formula, symmetry, system, method, remark, result
cubic Ta4Ir5As5 (tantalum iridium arsenide), "P213, no. 198", -, ML-DFT (r2SCAN), -, clamped-ion dielectric permittivity ε(∞) 18.4
tetragonal Ta2CN(100) surface, "I-4m2, no. 119", -, ML-DFT (r2SCAN), -, work function 3.31 eV
tetragonal Cs2HgF4 (cesium mercury fluoride), "I4/mmm, no. 139", -, ML-DFT (r2SCAN), -, clamped-ion dielectric permittivity ε(∞) 2.50
Ca0.5Sr0.5SnO3/KTaO3 heterostructure grown on La0.5Y0.5Ga0.5Sc0.5O3(001), -, -, an ML model of a dielectric-dependent hybrid+SOC, this method failed a lab check, valence band offset E_v(Sr0.5Ca0.5SnO3) − E_v(KTaO3) -0.45 eV
single-layer ZrSe2/Os(0001), -, -, ML-r²SCAN+rVV10 with HSE06 band edges, this method failed a lab check, Φ_Bn 0.39 eV
orthorhombic Ti4Zn8InN11 (titanium zinc indium nitride), "Cmc21, no. 36", -, ML-DFT (r2SCAN), -, predicted bandgap energy 0.14 eV
Ca3Al2Sn3, Cmcm, (021) surface, ML-DFT (r2SCAN), -, work function 3.07 eV
K3GdBr6, P21/c, -, ML-hybrid DFT (HSE06), -, predicted bandgap energy 5.50 eV